ML-r2SCAN gives Ge$_2$RuSc$_6$ (space group P$\bar{6}$2m, no. 189) an intraband plasma frequency of 1.82 eV. ML-r2SCAN with HSE06 band edges gives substitutional F on the O site (FO) in CaFe2O4-type BaLa$_2$O$_4$ (growth conditions giving the lowest defect formation energy) (remark: further charges may be stable) a ΔH$_f$ (E$_F$ = E$_{VBM}$ + E$_g$/2) of -1.21 eV. ML-r2SCAN gives CNb$_8$Sc$_7$Si$_{14}$ (space group P$\bar{3}$, no. 147) an electron-phonon resistivity at 300 K of 79 μΩ·cm. ML-HSE06 gives C$_6$H$_6$KBrO$_3$S (space group P2$_1$/c, no. 14) a predicted bandgap energy of 4.64 eV.